Neural-network predictions for known or invented materials.

compound & symmetry & system & theory & formation energy of a close antisite pair [eV] \\
\hline
cubic ZrBi & Fm$\bar{3}$m, no. 225 & Bi and Zr on each other's sites, charge: 0 & ML-r2SCAN+rVV10 & 3.40 \\
cubic Ta$_3$Pd & Pm$\bar{3}$n, no. 223 & Ta and Pd on each other's sites, charge: 0 & ML-r2SCAN & 0.47 \\
SrSi23As8P2 & P21/c & Si and As on each other's sites, charge: 0 & ML-r2SCAN & 0.71 \\
Rb2CuF5 & P4/mmm & F and Cu on each other's sites, charge: 0 & ML-r2SCAN & 4.61 \\
tetragonal HfY$_3$ & I4/mmm, no. 139 & Y and Hf on each other's sites, charge: 0 & ML-r2SCAN & 0.55 \\
orthorhombic PtAl$_6$ & Cmcm, no. 63 & Al and Pt on each other's sites, charge: 0 & ML-r2SCAN & 1.35 \\
orthorhombic CaIrIn & Pnma, no. 62 & Ca and In on each other's sites, charge: 0 & ML-r2SCAN & 1.24 \\
Sr2Pt2GaAl & Fmm2 & Sr and Pt on each other's sites, charge: 0 & ML-r2SCAN & 3.35 \\
monoclinic Cd$_2$RuO$_4$ & P2$_1$/c, no. 14 & Cd and Ru on each other's sites, charge: 0 & ML-r2SCAN & 2.11 \\
hexagonal SrRu$_2$ & P6$_3$/mmc, no. 194 & Ru and Sr on each other's sites, charge: 0 & ML-r2SCAN & 3.34 \\
tetragonal Cr$_2$Au & I4/mcm, no. 140 & Au and Cr on each other's sites, charge: 0 & ML-r2SCAN & 0.60 \\
rhombohedral YAgGeTe$_3$ & R3m, no. 160 & Ge and Y on each other's sites, charge: 0 & ML-r2SCAN+rVV10 & 0.28 \\